Surrogate-model predictions

According to ML-estimated r2SCAN+rVV10, the TiAl(101)/BaWO4(101) interface (remark: this method failed a lab check: a work of adhesion's change between two substrates) has a work of interfacial separation per unit area of 0.7 J/m^2.
According to ML-estimated r2SCAN+rVV10, P6_3/mmc Tl(0001) with a Pnma PtSi(011) overlayer has an interface separation energy of 1.4 J/m^2.
At the ML-estimated r2SCAN+rVV10 level, I-42d CuAlSe2(101) with a Pm-3m MgAu(110) overlayer (remark: this method failed a lab check: work of separation) shows an interface separation energy of 0.9 J/m^2.
At the ML-estimated r2SCAN+rVV10 level, P-3m1 PtSe2(0001) on R-3c InF3(0001) (remark: this method failed a lab check: work of separation) shows an interface separation energy of 0.2 J/m^2.
At the ML-estimated r2SCAN+rVV10 level, Fd-3m ZnAl2O4(111) with a C2/c BiO2(100) overlayer shows an interface separation energy of 2.6 J/m^2.
According to ML-estimated r2SCAN+rVV10, P6/mmm TaB2(0001) with a Fm-3m Ir(110) overlayer has an interface separation energy of 6.6 J/m^2.
According to ML-estimated r2SCAN+rVV10, Hf(0001) on TiO2(110) (brookite structure) (remark: this method failed a lab check: a work of adhesion's change between two substrates) has a work of interfacial separation per unit area of 2.9 J/m^2.
At the ML-estimated r2SCAN+rVV10 level, P6/mmm NdGa2(0001) with a P6_3/mmc Hf(0001) overlayer shows an interface separation energy of 3.3 J/m^2.
According to ML-estimated r2SCAN+rVV10, Fm-3m Fe3Si(111) with a P4/mbm Ta3B2(100) overlayer has an interface separation energy of 5.4 J/m^2.
According to ML-estimated r2SCAN+rVV10, P-62m TaN(11-20) with a Fm-3m HfN(100) overlayer has an interface separation energy of 3.2 J/m^2.
At the ML-estimated r2SCAN+rVV10 level, I-42d AgInS2(110) on Fm-3m PbTe(110) shows an interface separation energy of 0.5 J/m^2.
According to ML-estimated r2SCAN+rVV10, Fe(110) on Mo2C(101) (ζ-Fe2N structure) (remark: this method has passed no lab check, and failed one on pairs that react) has a work of interfacial separation per unit area of 4.3 J/m^2.